Estimates for ideal, clean interfaces

According to ML-estimated r²SCAN+rVV10, CaCu5-type YCo$_{5}$ (11-21)/hexagonal Ru (10-10) has an ideal work of separation (W$_{sep}$) of 4.39 J/m2.